Crystal  Symmetry  Method  Small-sphere absorption in water over the 400–700 nm range [μm²/μm³]
yttrium gallium indium silicide Y4Ga2InSi4  C2/m  ML-r2SCAN  12.7